At the ML-r2SCAN meta-GGA level, the (10-15) LaGaPd surface (P3m1, no. 156) shows a surface energy per unit area of 1.02 J/m^2.